A fitted model's guesses for known or invented materials:

Q: What does ML-r²SCAN+rVV10 give for orthorhombic TaCoSe4 [Pmn21]?
A: The shear modulus is 23.5 GPa.